BaSrO2(0001) surface (P63/mmc); ML-RPBE; RPBE-calculated carbon adsorption energy ΔE_C*: 4.1 eV
rubidium iron feldspar (RbFeSi3O8), (10-3) facet; ML-RPBE; RPBE-calculated hydrogen adsorption energy ΔE_H*: -0.7 eV
Ni4ZnAl4(001) surface (Immm); ML-RPBE; RPBE-calculated hydrogen adsorption energy ΔE_H*: -0.2 eV
MgFeAl2Cr2O8(110) surface (Imm2); ML-RPBE; RPBE-calculated oxygen adsorption energy ΔE_O*: 0.3 eV
K2SnNb3O9(101) surface (Pmm2); an ML model of the study of adsorption in HSE06+D4 (starting from r²SCAN's structures); E_ads(H) from HSE06+D4: -0.5 eV
AuCoNi(122) surface (Amm2); ML-RPBE; RPBE-calculated sulfur adsorption energy ΔE_S*: -1.3 eV
Sc3MgN (P2/m), (101) surface; ML-RPBE; DFT-RPBE CO adsorption energy: -2.7 eV
Nd2InGe2(211) surface (P4/mbm); an ML model of the study of adsorption in HSE06+D4 (starting from r²SCAN+rVV10's structures); ΔE_ads(CO) at the HSE06-D4 level: -1.0 eV